Estimated by a model fitted to DFT

| Compound | Symmetry | Case | Theory | Remark | Result |
|---|---|---|---|---|---|
| wurtzite AlN | P63mc | lithium interstitial beside a potassium interstitial | ML-predicted HSE06 | shallow levels aren't counted | +2/0 ionization level above the VBM 4.67 eV |
| β-Si3N4 | - | complex of substitutional Hf on the Si sublattice and Mn on the Si site | ML-estimated HSE06 | shallow levels aren't counted | thermodynamic charge transition level (0/-1) from the valence band 2.03 eV |
| LaAlO3 | R-3c | interstitial Cr diffusion, rhombohedral, charge +3 | ML-HSE06 | - | diffusion barrier 2.2 eV |
| Al2O3 | - | P in interstitial configuration [+1], corundum | ML-r2SCAN | - | energy barrier for diffusion (excluding formation) 1.84 eV |
| hafnon, HfSiO4 | - | substitutional Na on the Si site as a nearest neighbour of a single Cl interstitial | ML-HSE06 | shallow levels aren't counted | thermodynamic charge transition level (+2/+1) from the valence band 0.74 eV |
| wurtzite GaN | - | S substituting for N adjacent to Co at an interstitial site | ML-HSE06 | - | binding energy, neutral complex from neutral partners -0.55 eV |
| GaAs | F-43m | Ta migration by the vacancy mechanism, zinc-blende, on Ga's site, paired with a vacancy of Ga, charge -2 | surrogate r2SCAN | - | migration barrier 2.06 eV |
| monoclinic HfO2 | - | P-on-Hf substitution adjacent to the Sn_Hf substitutional defect | ML-HSE06 | - | defect-pair binding energy for P_Hf(-1) + Sn_Hf(0) → P_Hf–Sn_Hf(-1) 0.27 eV |